Neural-network predictions for possibly hypothetical materials.

compound, space group, case, method, remark, result
Ca2NiAg4Ge3, P-4m2, -, ML-DFT-r2SCAN, -, formation energy per atom -0.22 eV atom⁻¹
HfSiO4, I41/amd, interstitial Pt, "an ML model of the study of a defect (r²SCAN, against HSE06's band edges)", further charges may be stable, defect formation enthalpy at mid-gap E_F under the growth conditions most favourable to the defect 6.84 eV
Ir, Fm-3m, dilute Ba solute, ML-DFT-r2SCAN, -, heat of solution ΔH_sol from the pure element 5.51 eV
Ni3Mg4Sn4, P-43m, -, ML-DFT-r2SCAN, -, formation energy per atom -0.22 eV atom⁻¹
Ba3SiO, Imma, -, ML-DFT-HSE06, -, estimated energy gap 0.29 eV
"La0.5Bi0.5Sc0.75In0.25O3/CaHf0.5Sn0.5O3, pseudomorphic on GdScO3(001)", -, -, an ML model of a dielectric-dependent hybrid + spin-orbit coupling, this method failed a lab check, conduction band discontinuity ΔE_c (positive if higher in CaHf0.5Sn0.5O3) 1.48 eV
a-La0.52Si0.48O1.099N0.427, -, -, ML-r²SCAN with HSE06's shift, a learned potential made the glass; this method failed a lab check, estimated Tauc band gap 4.26 eV
Ba4ThSe6, R-3c, -, ML-r²SCAN+rVV10, -, formation energy per atom -2.30 eV atom⁻¹
"BaSnO3(100) (Pm-3m) with a CaHI(001) (P4/nmm) overlayer, fit 2", -, -, ML-r²SCAN+rVV10 with HSE06 band edges, -, valence band discontinuity ΔE_v (positive if higher in CaHI) -0.33 eV
NbCr2/4H-SiC(000-1) interface, -, -, ML-DFT-r2SCAN, -, energy per unit interface area 1.85 J/m²
Hf (hafnium), P63/mmc, dilute Al dopant, ML-DFT-r2SCAN, -, heat of solution ΔH_sol from the pure element -0.63 eV
BiYTe3, R3m, tellurium monovacancy (V_Te), ML-r²SCAN+rVV10 with HSE06 band edges, further charges may be stable, donor level (+/0) above E_v 0.69 eV
(010)-oriented Rb4CuGe2O7 surface, Amm2, from the bulk band edges, ML-DFT-HSE06, -, ionisation energy 4.32 eV
CsCdAlAs2, Cccm, -, ML-DFT-r2SCAN, -, "average lattice thermal conductivity κ_L at 300 K without isotope scattering (Boltzmann transport equation, r2SCAN) 1.63 W m⁻¹ K⁻¹"
(111)-oriented Ge7Si25 surface, P1, from the bulk band edges, ML-DFT-HSE06, -, ionisation energy 5.09 eV
CaPr2BeO5, Pna21, "(100) surface, from the bulk band edges", ML-DFT-r2SCAN, 4f levels left out, ionisation energy 5.04 eV
Ag2Cu3F8, C2/m, -, ML-DFT-HSE06, -, electronic part of the relative permittivity (ε_el) 2.53
Sr2SnO4 (strontium orthostannate), Cmce, gadolinium dopant on a strontium site (Gd_Sr), ML-r²SCAN with HSE06 band edges, further charges may be stable; 4f levels left out, donor level (+/0) above E_v 4.62 eV
SiSe2, R-3m, (0001) surface, ML-r²SCAN+rVV10, -, ionisation energy 5.85 eV
CaBi2Al2O7, R32, W on Bi's site, ML-DD-RSH-CAM, further charges may be stable, donor level (+/0) above E_v 4.22 eV
AlPSeN2, Cc, -, ML-DFT-r2SCAN, -, formation energy per atom -0.79 eV atom⁻¹
Cs3NpF6, Pca21, -, ML-DFT-r2SCAN, -, bulk modulus B_0 27.9 GPa
TiInCo2Ag2F12, C2/m, -, ML-DFT-HSE06, -, estimated energy gap 3.11 eV
amorphous 67Ga2O3-22Al2O3-11B2O3 (mol%), -, -, ML-r²SCAN+rVV10, a learned potential made the glass, Young's modulus of elasticity 115 GPa